Estimates for ideal, clean interfaces

Fd-3m Bi2Ir2O7(111) on I4/mmm TiAl3(101) | ML-predicted r2SCAN+rVV10 | work of separation (WoS): 3.67 J m-2
C15 ScNi2(111)/rhombohedral RbHoSe2(0001) interface | ML-predicted r2SCAN+rVV10 (remark: this method failed a lab check: work of separation) | work of separation (WoS): 0.43 J m-2
L12 Ni3Si(110)/tetragonal RbN3(112) interface | ML-predicted r2SCAN+rVV10 (remark: this method failed a lab check: work of separation) | work of separation (WoS): 1.01 J m-2
hexagonal AuSn(10-10)/trigonal Ac2O3(0001) interface | ML-predicted r2SCAN+rVV10 (remark: this method failed a lab check: work of separation) | work of separation (WoS): 0.85 J m-2
TiN(001) on TiAl-ended Ti3AlC(001) (antiperovskite structure) | ML-predicted r2SCAN+rVV10 (remark: this method has passed no lab check, and failed one on pairs that react) | interfacial cleavage energy: 1.75 J m-2
Fm-3m AgBr(110) on P213 ZrOS(110) | ML-predicted r2SCAN+rVV10 | work of separation (WoS): 0.94 J m-2
orthorhombic Nb2C(201)/tetragonal TaMoN(001) interface | ML-predicted r2SCAN+rVV10 | work of separation (WoS): 3.34 J m-2
Ruddlesden-Popper Ba2ZrS4(001)/C-type Pr2O3(100) interface | ML-predicted r2SCAN+rVV10 | work of separation (WoS): 0.93 J m-2
rutile IrO2(100)/WC-type ZrTe(11-20) interface | ML-predicted r2SCAN+rVV10 | work of separation (WoS): 3.56 J m-2
fcc Pt(111)/monoclinic TiS3(101) interface | ML-predicted r2SCAN+rVV10 (remark: this method failed a lab check: work of separation) | work of separation (WoS): 1.57 J m-2
cubic K2SiF6(111)/TiO2(110) [P4_2/mnm] interface | ML-predicted r2SCAN+rVV10 | work of separation (WoS): 0.23 J m-2
hexagonal Tm(10-11)/orthorhombic IrSi(010) interface | ML-predicted r2SCAN+rVV10 | work of separation (WoS): 4.09 J m-2
cubic ZrMo2(111)/cubic Cu3Au(111) interface | ML-predicted r2SCAN+rVV10 | work of separation (WoS): 3.89 J m-2
bcc Nb(110)/cubic LaSn3(111) interface | ML-predicted r2SCAN+rVV10 | work of separation (WoS): 2.65 J m-2
Fm-3m LuS(100) on Fm-3m Na2Se(110) | ML-predicted r2SCAN+rVV10 (remark: this method failed a lab check: work of separation) | work of separation (WoS): 0.47 J m-2
W(110)/rock salt-type VN(001) interface | ML-predicted r2SCAN+rVV10 (remark: this method has passed no lab check, and failed one on pairs that react) | interfacial cleavage energy: 2.9 J m-2
Pnma ZrPtGe(001) on I4/mcm Co2B(101) | ML-predicted r2SCAN+rVV10 | work of separation (WoS): 3.86 J m-2
β-BaCu4S3(010)/cubic Li2S(111) interface | ML-predicted r2SCAN+rVV10 | work of separation (WoS): 0.53 J m-2
hexagonal Li3P(0001)/tetragonal TlInTe2(100) interface | ML-predicted r2SCAN+rVV10 | work of separation (WoS): 0.33 J m-2
CsCl-type HoHg(100)/cubic ZrRh3(100) interface | ML-predicted r2SCAN+rVV10 | work of separation (WoS): 4.2 J m-2
hexagonal ZrNi3(10-11)/monoclinic TiS3(10-1) interface | ML-predicted r2SCAN+rVV10 (remark: this method failed a lab check: work of separation) | work of separation (WoS): 3.09 J m-2
orthorhombic ZrSi(001)/tetragonal Nb5Ge3(101) interface | ML-predicted r2SCAN+rVV10 | work of separation (WoS): 4.13 J m-2
B2 YAg(100)/body-centered tetragonal In(110) interface | ML-predicted r2SCAN+rVV10 | work of separation (WoS): 2.19 J m-2
hcp Lu(0001)/CsCl-type TbZn(110) interface | ML-predicted r2SCAN+rVV10 | work of separation (WoS): 2.41 J m-2
monoclinic MoO2(100)/WC-type MoP(0001) interface | ML-predicted r2SCAN+rVV10 | work of separation (WoS): 3.12 J m-2
monoclinic LuNbO4(22-1)/rhombohedral Sb2Te3(0001) interface | ML-predicted r2SCAN+rVV10 | work of separation (WoS): 0.38 J m-2
cubic CoAl(110)/tetragonal Nb4O5(100) interface | ML-predicted r2SCAN+rVV10 | work of separation (WoS): 3.46 J m-2
P4/mmm TiAl(101) on Fm-3m Ag(110) | ML-predicted r2SCAN+rVV10 | work of separation (WoS): 2.36 J m-2
Ta(110)/ZrO2(110) (polar orthorhombic hafnia type) interface | ML-predicted r2SCAN+rVV10 (remark: this method failed a lab check: a work of adhesion's change between two substrates) | interfacial cleavage energy: 2.38 J m-2
Cmcm YGe3(010) on C2/m Al2O3(100) | ML-predicted r2SCAN+rVV10 (remark: this method failed a lab check: work of separation) | work of separation (WoS): 0.92 J m-2
CsCl-type HoHg(110)/cubic LuMg(110) interface | ML-predicted r2SCAN+rVV10 | work of separation (WoS): 2.39 J m-2
Fm-3m Pd(111) on R-3m Bi2Te2Se(0001) | ML-predicted r2SCAN+rVV10 (remark: this method failed a lab check: work of separation) | work of separation (WoS): 1.57 J m-2